Surrogate-model predictions

{"formula": "4H-carborundum", "case": "complex formed by a substitutional N impurity at the C site and a substitutional La impurity at the Si site", "xc": "ML-predicted HSE06", "E_bind for La_Si^{+} + N_C^{+} ⇌ (La_Si–N_C)^{2+} (energy released on pairing) [eV]": 0.67}
{"formula": "bixbyite In2O3", "sg": "Ia-3", "case": "Ti on In's site next to interstitial Ni", "xc": "ML-predicted HSE06", "E_bind for Fermi level at the host's own trapped hole's level (energy released on pairing) [eV]": -0.56}